ML-DFT-r2SCAN gives Al$_{2}$ZnTa$_{2}$ (C2/c) a plasma frequency of 2.77 eV.